| crystal | symmetry | system | method | remark | result |
|---|---|---|---|---|---|
| rhombohedral Na3CrF6(01-12) | No. 167 | - | an ML model of the study of adsorption in HSE06+D4 (starting from r²SCAN's structures) | - | ΔE_S* (HSE06+D4) 0.61 eV |
| SmSI (0001) grown on CsH (111) | - | - | ML-r²SCAN+rVV10 | this method failed a lab check | work of separation W_sep 0.14 J/m^2 |
| tetragonal K4V4O13 | No. 87 | - | ML-r²SCAN | - | bulk modulus B0 31.9 GPa |
| a-Ge0.6B0.4O1.8 on a 1L-WS2 substrate | - | - | ML-r²SCAN with hybrid band edges | a learned potential made the glass; this method failed a lab check | conduction band offset (insulator relative to the semiconductor) 1.27 eV |
| tetragonal Ti4InTe2N2 | No. 139 | - | ML-r²SCAN+rVV10 | - | bare plasma frequency ωpl 2.73 eV |
| orthorhombic Ti4Ru3Ir(013) | No. 47 | - | ML-r²SCAN | - | surface energy σ 2.71 J/m^2 |
| monoclinic Ga3Ni3AuO9 | No. 4 | - | ML-r²SCAN0 | - | high-frequency dielectric constant 4.32 |
| SiO2/HfO2 (amorphous, oxide dipole layer with Li/Ti = 50/50) | - | - | ML-r²SCAN | a learned potential made the glass; this method failed a lab check; the HfO2 is largely crystalline | change in threshold voltage -0.628 V |
| Te | R-3m | dilute Al solute | ML-r²SCAN+rVV10 | - | solution enthalpy referenced to the pure solute element -0.63 eV |
| amorphous Si62Al24Y14 oxide | - | - | ML-r²SCAN with HSE06's shift | a learned potential made the glass; this method failed a lab check | predicted band gap energy by the Tauc method 6.60 eV |
| monoclinic IrWPo4 | No. 8 | - | ML-HSE | - | predicted band gap 0.00 eV |
| junction between GaN and In0.0625Al0.625Ga0.3125N (substrate: Al0.5625Ga0.4375N(0001)) | - | - | ML-HSE06 + SOC | this method failed a lab check | valence band offset (first layer relative to the second layer) 0.40 eV |
| Co4Ni9Ag3Rh2 | P1 | - | ML-r²SCAN | - | formation enthalpy 0.11 eV/atom |
| Li3PO4 | Pmn21 | S on O's site, in the growth that favours it most | ML-r²SCAN with HSE06 band edges | further charges may be stable | defect formation energy at mid-gap 1.05 eV |
| tetragonal Fe3NiMo3CN2 | No. 111 | - | ML-r²SCAN+rVV10 | - | shear modulus of elasticity 124 GPa |
| junction between β-Ga2O3 and β-Al0.25Ga1.75O3 (substrate: β-Al1.25In0.5Ga0.25O3(001)) | - | - | an ML model of a dielectric-dependent hybrid + SOC | this method failed a lab check | valence band offset (first layer relative to the second layer) -0.01 eV |
| rhombohedral CuCr3O6 | No. 148 | V_O^0, O-rich conditions | ML-r²SCAN | - | E_f 3.38 eV |
| InP/Al0.3125Ga0.6875P0.125Sb0.875 on GaAs(001) | - | - | ML-HSE06 + SOC | this method failed a lab check | conduction band offset (second layer relative to the first layer) 0.30 eV |
| tetragonal FePtInO5 | No. 105 | - | ML-r²SCAN+U | without LO-TO splitting | ω_max(Γ) 718 1/cm |
| amorphous N92Ta8 oxide | - | - | ML-r²SCAN | a learned potential made the glass | static dielectric constant 8.2 |
| Ir2RhSe3 | P63/mmc | - | ML-r²SCAN | - | αV/3 at 300 K 8.6 ×10⁻⁶ K⁻¹ |
| amorphous Ti44La31Ta14Si11 oxide | - | - | ML-HSE | a learned potential made the glass | predicted E_gap (incl. tail states) 4.52 eV |
| RbI (100) grown on TaB2 (10-11) | - | - | ML-r²SCAN+rVV10 | this method failed a lab check | work of separation W_sep 0.43 J/m^2 |
| 1L-MoSe2 contacted by Pb (111) | - | - | ML-r²SCAN+rVV10 with HSE06 band edges | this method failed a lab check | electron barrier height 0.48 eV |
| PbLa2ZrO7 | Imma | Hf on La's site | ML-HSE | further charges may be stable | (+/0) defect level above the top of the valence band 2.91 eV |
| MgScZnSi3Tc2 | P-3m1 | - | ML-r²SCAN | - | formation enthalpy -0.44 eV/atom |
| monoclinic MgAg3In | No. 11 | - | ML-r²SCAN | - | bulk modulus B0 80 GPa |
| triclinic Na4NbFe3O4F22 | No. 2 | - | ML-r²SCAN+U | - | me* 34 m₀ |
| Ca2GeS4 | Pnma | (100) surface | ML-r²SCAN | - | ionization potential (IP) 6.19 eV |
| orthorhombic BaYAgSe3 | No. 63 | Cs_Ba | ML-HSE | further charges may be stable | (0/-) defect level above the top of the valence band 0.00 eV |
| cubic Cu3Zr | No. 221 | - | ML-r²SCAN+rVV10 | - | shear modulus of elasticity 34.4 GPa |
| 2L-HfGeTe4 | - | - | ML-r²SCAN+rVV10 | this method failed a lab check | ideal work of separation 0.345 J/m^2 |